Machine-learning estimates, not calculations

| crystal | method | remark | result |
|---|---|---|---|
| film of In(110) on PrOI(001) | ML-predicted r2SCAN+rVV10 | this method failed a lab check: work of separation | ideal work of separation (W_sep) 0.22 J m⁻² |
| film of Rb2O(111) on BeTe(111)B | ML-predicted r2SCAN+rVV10 | - | ideal work of separation (W_sep) 1.21 J m⁻² |
| film of BiO2(100) on FeP2(010) | ML-predicted r2SCAN+rVV10 | - | ideal work of separation (W_sep) 3.1 J m⁻² |
| film of ZnSnP2(110) on CaMg2Bi2(0001) | ML-predicted r2SCAN+rVV10 | - | ideal work of separation (W_sep) 0.99 J m⁻² |
| R-3c NdAlO3(11-20) on F-43m InAs(110) | ML-predicted r2SCAN+rVV10 | - | ideal work of separation (W_sep) 0.77 J m⁻² |
| film of SiC(110) [F-43m] on B6P(10-11) | ML-predicted r2SCAN+rVV10 | - | ideal work of separation (W_sep) 4.92 J m⁻² |
| film of Fe2B(001) on LiTl(110) | ML-predicted r2SCAN+rVV10 | - | ideal work of separation (W_sep) 2.13 J m⁻² |
| film of NbC(100) on Ni3P(100) | ML-predicted r2SCAN+rVV10 | - | ideal work of separation (W_sep) 2.83 J m⁻² |
| film of Sn(100) on InSb(110) | ML-predicted r2SCAN+rVV10 | this method failed a lab check: work of separation | ideal work of separation (W_sep) 0.64 J m⁻² |
| P4/mmm Ba2Nb5O9(001) on Pm-3n Nb3Au(100) | ML-predicted r2SCAN+rVV10 | - | ideal work of separation (W_sep) 2.09 J m⁻² |
| film of PtTe(0001) on hexagonal NbN(10-11) | ML-predicted r2SCAN+rVV10 | - | ideal work of separation (W_sep) 2.11 J m⁻² |
| film of AlN(11-20) on KAgO(101) | ML-predicted r2SCAN+rVV10 | - | ideal work of separation (W_sep) 1.06 J m⁻² |
| film of ThIr5(10-10) on CuSbS2(001) | ML-predicted r2SCAN+rVV10 | this method failed a lab check: work of separation | ideal work of separation (W_sep) 2.43 J m⁻² |
| film of hexagonal NbN(10-11) on SiO2(101) [P41212] | ML-predicted r2SCAN+rVV10 | this method failed a lab check: work of separation | ideal work of separation (W_sep) 2.67 J m⁻² |
| Rh(001)/VSi-terminated V3Si(001) interface | ML-predicted r2SCAN+rVV10 | this method has passed no lab check, and failed one on pairs that react | separation work 5.82 J m⁻² |
| film of MoB(001) on YInO3(10-10) | ML-predicted r2SCAN+rVV10 | this method failed a lab check: work of separation | ideal work of separation (W_sep) 1.58 J m⁻² |
| Mo(110) on HfO2(110) (polar orthorhombic hafnia structure) | ML-predicted r2SCAN+rVV10 | this method failed a lab check: a work of adhesion's change between two substrates | separation work 1.97 J m⁻² |
| P63/mmc Tl(10-10) on Ccce AuSn4(001) | ML-predicted r2SCAN+rVV10 | - | ideal work of separation (W_sep) 1.07 J m⁻² |
| film of cubic La(111) on ScSi(001) | ML-predicted r2SCAN+rVV10 | - | ideal work of separation (W_sep) 2.06 J m⁻² |
| film of Co2Si(100) on hexagonal CdS(11-20) | ML-predicted r2SCAN+rVV10 | this method failed a lab check: work of separation | ideal work of separation (W_sep) 2.08 J m⁻² |
| film of Li(100) on Dy(10-10) | ML-predicted r2SCAN+rVV10 | - | ideal work of separation (W_sep) 1.3 J m⁻² |
| film of AuSn(0001) on Ti5Si3(0001) | ML-predicted r2SCAN+rVV10 | - | ideal work of separation (W_sep) 3.41 J m⁻² |
| P-6m2 TaN(10-10) on Fm-3m LaSb(100) | ML-predicted r2SCAN+rVV10 | - | ideal work of separation (W_sep) 1.22 J m⁻² |
| Cmcm YBO3(100) on P42/mnm MnO2(110) | ML-predicted r2SCAN+rVV10 | - | ideal work of separation (W_sep) 1.31 J m⁻² |